Estimates, from a fitted model

For each compound: ML-estimated linear thermal expansion coefficient [10⁻⁶/K]; ML-estimated Debye temperature [kelvin]
SmH5S2O8 = 21.7, 329
Hf(SO4)2 (hafnium sulfate) = 9.5, 439
In4Ge3O12 = 5.7, 424
CrGaSr2O5 = 11.3, 451
Al0.77Zn0.23O = 7.2, 680
Na0.94Sn0.65Ni0.35O2 (space group R-3m) = 14.7, 483
Sr2Na4MgO6 = 18.0, 459
AgNbSe3 = 13.8, 233
Pt3Rb7Cl19 = 42.7, 152
tetragonal Nd2Ge2O7 (neodymium pyrogermanate) (space group #76) = 9.3, 432
CuMo0.8S0.2O4 = 9.3, 379
Ba2LaTaO6 = 7.1, 322
Zr13Ho = 7.2, 260
Ti3Si0.43Ge0.57C2 = 9.3, 729
KBSiO4 = 14.4, 611
MgRb2Cl4 = 31.7, 222